Task: estimate the ML-r2SCAN meta-GGA result for F6LiMgSc in P42nm, No. 102.
Answer: m_e* 17.6 mₑ